ML-r2SCAN predicts that sulfur in aluminum at 500 K has a free energy of segregation to grain boundaries of -1.07 eV.
ML-r2SCAN predicts that thallium in platinum at 600 K has a free energy of segregation to grain boundaries of -0.45 eV.